Calculated results with some random noise added

alpha-quartz GeO2 in P3121, H interstitial adjacent to substitutional Al on the Ge site | approximate HSE06 | transition level below conduction band (+1/0): 4.8 eV
alpha-quartz SiO2, C_Si-Cu_i pair | approximate HSE06 (remark: the host may rearrange around C_Si–Cu_i(-1); C_Si–Cu_i(-2) can rearrange into a lower defect; the host may rearrange around C_Si–Cu_i(-2); some electrons of C_Si–Cu_i(-2) may be the host's own; C_Si–Cu_i can rearrange into a lower defect) | ε(-1/-2) measured down from the conduction band edge: 0.47 eV
monoclinic ZrO2, O vacancy paired with interstitial H | approximate HSE06 (remark: the atom fills the vacancy) | transition level below conduction band (+3/+1): 2.54 eV
zinc-blende BN, nearest-neighbour configuration of one S atom in place of a host N atom and one C atom in place of a host B atom | approximate HSE06 (remark: C_B–S_N(0) can rearrange into a lower defect; C_B–S_N can rearrange into a lower defect) | distance of the +1/0 level below the conduction band: 1.68 eV